Estimates for ideal, clean interfaces

Task: estimate the surrogate r2SCAN+rVV10 result for Ti(0001)/CeO2(110) (remark: this method failed a lab check: a work of adhesion's change between two substrates).
Answer: work of separation 3.68 J/m^2

Task: estimate the surrogate r2SCAN+rVV10 result for P4/mmm Sr2Nb5O9(001) on Fm-3m Co2MnSi(111).
Answer: work of separation 2.29 J/m^2

Task: estimate the surrogate r2SCAN+rVV10 result for Ti(0001)/InTaO4(010) (remark: this method failed a lab check: a work of adhesion's change between two substrates).
Answer: work of separation 3.83 J/m^2

Task: estimate the surrogate r2SCAN+rVV10 result for orthorhombic AuSn4(110)/rhombohedral KHoS2(0001) (remark: this method failed a lab check: work of separation).
Answer: work of separation 0.6 J/m^2

Q: What does surrogate r2SCAN+rVV10 give for C2/m TaSb2(10-1) on Ibam SiS2(100) (remark: this method failed a lab check: work of separation)?
A: The work of separation is 0.17 J/m^2.

Task: estimate the surrogate r2SCAN+rVV10 result for tetragonal HfSiS(001)/rhombohedral BaGeF6(11-20) (remark: this method failed a lab check: work of separation).
Answer: work of separation 0.4 J/m^2

Q: What does surrogate r2SCAN+rVV10 give for P-6m2 NbN(10-12) on Amm2 KNbO3(100) (remark: this method failed a lab check: work of separation)?
A: The work of separation is 1.78 J/m^2.

Task: estimate the surrogate r2SCAN+rVV10 result for Pm-3m LaZn(100) on Fd-3m Ti2C(100).
Answer: work of separation 2.72 J/m^2